| Formula | Space group | Case | Theory | Surface energy per unit area [J/m²] |
|---|---|---|---|---|
| Y6Al8Zn5Au5 | P4mm | (112) facet | ML-r2SCAN | 1.28 |
| YAsS | Pnma | (101) surface | ML-r2SCAN | 0.74 |
| CrBe2 | I4/mmm | (001) facet | ML-r2SCAN | 2.06 |
| Co3Ga | Fm-3m | (331) facet | ML-r2SCAN | 2.12 |
| CdMg2BeTe4 | P-42m | (101) facet | ML-r²SCAN+rVV10 | 0.49 |
| Cu11Te9P | Pnma | (010) surface | ML-r2SCAN | 0.22 |
| C12H22N6O10 | P-1 | (010) surface | ML-r²SCAN+rVV10 | 0.19 |
| ErNiGe2 | Immm | (101) facet | ML-r2SCAN | 1.27 |
| ZrRh3Ge2 | P21/m | (010) surface | ML-r2SCAN | 1.75 |
| RhIrSe3 | Pna2_1 | (010) facet | ML-PBEsol | 0.98 |
| Ru2RhGe3 | P2_12_12_1 | (011) facet | ML-r2SCAN | 1.44 |
| Fe5PtSi4 | P2_12_12_1 | (011) facet | ML-r2SCAN | 1.82 |
| AgGa2Te4 | R-3m | (0001) surface | ML-r²SCAN+D4 | 0.12 |
| SrY3Zn4 | P4/mmm | (111) facet | ML-r2SCAN | 1.05 |
| NiRuP8F24 | Cmm2 | (100) facet | ML-r²SCAN+rVV10 | 0.08 |
| Na3Pt8Si18 | P-6m2 | (0001) facet | ML-r²SCAN+rVV10 | 0.98 |
| IrNi | R-3m | (0001) facet | ML-r2SCAN | 2.30 |
| Pr2Mo2O9 | P1 | (100) facet | ML-r²SCAN+rVV10 | 0.78 |
| Ba4ONH2 | R-3m | (01-18) facet | ML-r²SCAN+rVV10 | 0.38 |
| Nd2Fe4In3 | C2/m | (20-1) surface | ML-r2SCAN | 1.10 |
| NaMg7(O2)8 | I4mm | (110) facet | ML-PBEsol | 0.62 |
| Ca3P4O12Br2 | C2/c | (100) facet | ML-r2SCAN | 0.35 |
| ScVZn6 | P4/mmm | (113) surface | ML-r2SCAN | 1.44 |
| TaTi2C2 | R-3m | (01-18) facet | ML-r2SCAN | 2.18 |
| Pd4InH | Pnma | (110) facet | ML-PBEsol | 1.47 |
| Ti6CdAs | Pm-3 | (210) facet | ML-r2SCAN | 1.81 |
| Li3Bi2PuS6 | C2/m | (101) surface | ML-r2SCAN | 0.40 |
| Y6P2Te3S | P2_1 | (10-1) facet | ML-r2SCAN | 0.62 |
| TiSe3 | Pcca | (101) facet | ML-r2SCAN | 0.18 |
| Na2Li4Hf3As6 | P42/mbc | (100) surface | ML-r²SCAN+rVV10 | 0.65 |
| RuIr2Si7 | I4/mmm | (110) facet | ML-r2SCAN | 1.31 |
| LaMn4Si2 | Cmmm | (221) facet | ML-r2SCAN | 1.42 |